crystal & space group & system & method & remark & result \\
\hline
Zr₅ZnBi₃ & P6₃/mcm & - & ML-DFT (r2SCAN) & - & plasma energy ħω_p 2.47 eV \\
YSnSbO5 & P1 & Sn and Y on each other's sites, charge: 0 & ML-DFT (r2SCAN) & - & formation energy of a close antisite pair 1.20 eV \\
GaTe monolayer in contact with Cd(0001) & - & - & ML-r²SCAN+rVV10 with HSE06 band edges & this method failed a lab check & n-SBH 0.36 eV \\
Fe & Fm3̄m & dilute limit of Zn doping & ML-DFT (r2SCAN) & - & solution enthalpy referenced to the pure solute element 0.24 eV \\